Estimates, from a fitted model

# ML-estimated average atomic volume [Å³ per atom]; ML-estimated point of fusion [K]; ML-estimated elastic modulus [GPa]; ML-estimated formation enthalpy [eV/atom]
NaZn(YH₄)₃ | 10.40 940 85 -0.47
Ba₃Sc₂TeO₉ | 13.92 2300 222 -3.11
Co4H6S4O15 [P21] | 10.70 810 63 -1.27
monoclinic Sb₂H₄C₂SeS [Pc] | 17.05 510 17.1 0.07
Ba3Ir(CN)3 | 21.4 1400 55 -0.66
Al6Ba4Re7 | 22.0 1600 94 -0.08
KB6 | 10.71 2100 239 -0.15
NdFe2IO4 | 15.86 1700 95 -2.15
ZrAs₂O₇ | 14.89 1600 111 -2.16
Y0.03TbBi1.97IO4 | 18.33 1500 89 -2.06
Na₇Ga₃Te₈ | 31.1 880 23.2 -0.82
SrRhF₆ | 13.05 880 61 -2.62
NaSi4AgO9 [Pca21] | 13.44 1200 65 -2.74
Mn₃P₂H₂O₉ | 10.96 1200 92 -2.22
monoclinic Na₂CdH₆C₂O₉ [P2₁/c] | 10.09 700 40.3 -1.40
HfPb | 23.0 1600 90 -0.28